Estimates from a network trained on simulations for real and hypothetical materials (not simulated directly).

When monoclinic AlClF6 (space group P21) is calculated with ML-r2SCAN+rVV10 shifted to the HSE06 gap, the Vd is 46. We ran ML-r2SCAN+U shifted to the HSE06 gap on monoclinic Am4Ba2Cu2Fe2O13 (space group C2/c) and found that its Vd is 7. When triclinic Al2CaGa2H14 (space group P1) is calculated with ML-r2SCAN+rVV10 shifted to the HSE06 gap, the Vd is 28. We ran ML-r2SCAN+U shifted to the HSE06 gap on orthorhombic O3SbY (space group Pnma) and found that its Vd is 21.